Surrogate-model predictions

## trigonal CaMg₂N₂(0001) covered by hexagonal LaGa₂(101̄2)
surrogate r2SCAN+rVV10 results
remark: this method failed a lab check: work of separation
work of interfacial separation: 1.23 J m⁻²

## P63mc InN(10-10) on R3m KBrO3(11-20)
surrogate r2SCAN+rVV10 results
work of interfacial separation: 0.75 J m⁻²

## tetragonal PdHg(110) covered by tetragonal Sn(100)
surrogate r2SCAN+rVV10 results
work of interfacial separation: 1.63 J m⁻²

## hexagonal YGa₂(0001) covered by TiSi₂(021) (Cmcm)
surrogate r2SCAN+rVV10 results
work of interfacial separation: 2.65 J m⁻²

## orthorhombic TiGe₂(111) covered by monoclinic Ni₃Sn₄(001)
surrogate r2SCAN+rVV10 results
work of interfacial separation: 1.69 J m⁻²

## Tl(0001) on a wolframite-structured MgWO₄(010) substrate
surrogate r2SCAN+rVV10 results
remark: this method failed a lab check: a work of adhesion's change between two substrates
work of separation (WoS): 0.42 J m⁻²

## Fm-3m Co2FeAl(100) on R32 Ni3Se2(10-11)
surrogate r2SCAN+rVV10 results
work of interfacial separation: 2.4 J m⁻²

## tetragonal MgSiAs₂(101) covered by cubic BaZrO₃(110)
surrogate r2SCAN+rVV10 results
work of interfacial separation: 1.19 J m⁻²

## R-3m KHoS2(10-14) on P-3m1 CaMg2As2(10-11)
surrogate r2SCAN+rVV10 results
work of interfacial separation: 0.79 J m⁻²

## hexagonal SrP(101̄0) covered by cubic ScPd₃(100)
surrogate r2SCAN+rVV10 results
remark: this method failed a lab check: work of separation
work of interfacial separation: 2.18 J m⁻²

## CuAu(101) on a B-type pentoxide-structured Ta₂O₅(100) substrate
surrogate r2SCAN+rVV10 results
remark: this method failed a lab check: a work of adhesion's change between two substrates
work of separation (WoS): 0.82 J m⁻²

## C2/m TaAs2(10-1) on R-3c Ti2O3(11-20)
surrogate r2SCAN+rVV10 results
work of interfacial separation: 1.12 J m⁻²